Surrogate-model predictions for materials that may not exist.

Calculations on a neutral missing vanadium atom (Va<sub>V</sub>) in monoclinic Nb<sub>3</sub>AlV<sub>3</sub>B<sub>9</sub> [Cm] (V-rich regime) with ML-DFT-r2SCAN yield a formation enthalpy of 2.80 eV.
Calculations on a neutral S vacancy in K3AsS4 [Pnma] (S-rich) with ML-DFT-r2SCAN yield a formation enthalpy of 0.95 eV.
With ML-r2SCAN+U+rVV10, we obtain for a neutral missing molybdenum atom (v<sub>Mo</sub>) in orthorhombic CoMoTeO<sub>6</sub> [P2<sub>1</sub>2<sub>1</sub>2] (Mo-rich regime) a formation enthalpy of 9.61 eV.
Calculations on a neutral missing Se atom in ZnB3As3Se [R3m, rhombohedral] (Se-rich limit) with ML-DFT-r2SCAN yield a formation enthalpy of 3.21 eV.
Calculations on a neutral missing tungsten atom (v<sub>W</sub>) in orthorhombic Hf<sub>2</sub>WRu<sub>3</sub> [Cmmm] (W-rich regime) with ML-DFT-r2SCAN yield a formation enthalpy of 0.59 eV.
Calculations on a neutral missing hafnium atom (v<sub>Hf</sub>) in cubic BaHfF<sub>6</sub> [Fm-3m] (Hf-rich regime) with ML-DFT-r2SCAN yield a formation enthalpy of 16.49 eV.
With ML-DFT-r2SCAN, we obtain for a neutral missing iron atom (v<sub>Fe</sub>) in orthorhombic Fe<sub>7</sub>Co [Immm] (Fe-rich regime) a formation enthalpy of 1.97 eV.
With ML-DFT-r2SCAN, we obtain for a neutral missing magnesium atom (v<sub>Mg</sub>) in monoclinic Sr<sub>3</sub>MgMo<sub>4</sub>O<sub>16</sub> [P2/m] (Mg-rich regime) a formation enthalpy of 10.01 eV.
Calculations on a neutral missing silver atom (v<sub>Ag</sub>) in orthorhombic K<sub>2</sub>Ag<sub>2</sub>SnTe<sub>4</sub> [Ibam] (Ag-rich regime) with ML-r2SCAN+rVV10 yield a formation enthalpy of 0.53 eV.
With ML-DFT-r2SCAN, we obtain for a neutral C vacancy in Be2AlC [P63/mmc] (C-rich) a formation enthalpy of 2.19 eV.
Calculations on a neutral missing oxygen atom (v<sub>O</sub>) in triclinic C<sub>15</sub>H<sub>13</sub>N<sub>5</sub>O [P-1] (O-rich regime) with ML-DFT-HSE06 yield a formation enthalpy of 2.94 eV.
Calculations on a neutral missing oxygen atom (v<sub>O</sub>) in olivine-type CaMnGeO<sub>4</sub> (O-rich regime) with ML-r2SCAN+U yield a formation enthalpy of 4.06 eV.
Calculations on a neutral missing oxygen atom (v<sub>O</sub>) in monoclinic NiSe<sub>2</sub>O<sub>7</sub> [P2<sub>1</sub>] (O-rich regime) with ML-r2SCAN+U yield a formation enthalpy of 1.02 eV.
With ML-DFT-r2SCAN, we obtain for a neutral missing oxygen atom (v<sub>O</sub>) in hexagonal CdO [P6<sub>3</sub>mc] (O-rich regime) a formation enthalpy of 2.44 eV.
Calculations on a neutral missing magnesium atom (v<sub>Mg</sub>) in monoclinic CaMg<sub>2</sub>Sn<sub>3</sub>SbAs<sub>2</sub>P<sub>3</sub> [Pc] (Mg-rich regime) with ML-DFT-r2SCAN yield a formation enthalpy of 3.25 eV.
With ML-DFT-r2SCAN, we obtain for a neutral missing oxygen atom (v<sub>O</sub>) in hexagonal LaScO<sub>3</sub> [P6<sub>3</sub>cm] (O-rich regime) a formation enthalpy of 6.35 eV.